Machine-learning estimates, not calculations

ML-estimated r²SCAN+rVV10 gives a film of ScGe(001) [Cmcm] on Mo$_{2}$C(010) [Pbcn] a separation work of 3.32 J m-2.

ML-estimated r²SCAN+rVV10 gives a film of Ru(10$\bar{1}$0) [P6$_{3}$/mmc] on Zr(10$\bar{1}$0) [P6$_{3}$/mmc] a separation work of 5.51 J m-2.

ML-estimated r²SCAN+rVV10 predicts that a film of Re(10$\bar{1}$0) [P6$_{3}$/mmc] on Nb$_{5}$N$_{6}$(10$\bar{1}$0) [P6$_{3}$/mcm] has a separation work of 3.83 J m-2.

ML-estimated r²SCAN+rVV10 predicts that a film of NbP(101) [I4$_{1}$md] on Pd$_{3}$Sn(111) [Pm$\bar{3}$m] has a separation work of 2.71 J m-2.

ML-estimated r²SCAN+rVV10 predicts that P63/mmc NiAs(10-10) on P63/mmc Co(10-11) has a separation work of 2.64 J m-2.

ML-estimated r²SCAN+rVV10 predicts that a film of V$_{3}$Sn(100) [Pm$\bar{3}$n] on ThN(100) [Fm$\bar{3}$m] has a separation work of 2.8 J m-2.

ML-estimated r²SCAN+rVV10 gives Pnma Cr3C(010) on Fm-3m Rh(111) a separation work of 6.12 J m-2.

ML-estimated r²SCAN+rVV10 gives a film of Au(100) [Fm$\bar{3}$m] on AlAs(110) [F$\bar{4}$3m] (remark: this method failed a lab check: work of separation) a separation work of 1.53 J m-2.

ML-estimated r²SCAN+rVV10 gives a Bi(0001)/Li$_{2}$O(110) stack (remark: this method failed a lab check: a work of adhesion's change between two substrates) an ideal work of separation (W$_{sep}$) of 0.3 J m-2.

ML-estimated r²SCAN+rVV10 gives a film of Ir(110) [Fm$\bar{3}$m] on MgPd(111) [Pm$\bar{3}$m] a separation work of 4.2 J m-2.

ML-estimated r²SCAN+rVV10 gives a film of NaF(100) [Fm$\bar{3}$m] on Ca$_{2}$Ta$_{2}$O$_{7}$(100) [Fd$\bar{3}$m] a separation work of 0.35 J m-2.

ML-estimated r²SCAN+rVV10 gives a Zn(0001)/CeO$_{2}$(111) stack (remark: this method failed a lab check: a work of adhesion's change between two substrates) an ideal work of separation (W$_{sep}$) of 1.07 J m-2.

ML-estimated r²SCAN+rVV10 predicts that a film of Ru$_{4}$Si$_{3}$(010) [Pnma] on GeO$_{2}$(10$\bar{1}$0) [P3$_{1}$21] (remark: this method failed a lab check: work of separation) has a separation work of 2.46 J m-2.

ML-estimated r²SCAN+rVV10 gives a film of CoAl(100) [Pm$\bar{3}$m] on HoS(100) [Fm$\bar{3}$m] a separation work of 3.08 J m-2.

ML-estimated r²SCAN+rVV10 gives a film of TmTl(110) [Pm$\bar{3}$m] on ZnGeP$_{2}$(100) [I$\bar{4}$2d] (remark: this method failed a lab check: work of separation) a separation work of 2.04 J m-2.

ML-estimated r²SCAN+rVV10 predicts that a film of HfSi(001) [Pnma] on In(101) [I4/mmm] has a separation work of 1.7 J m-2.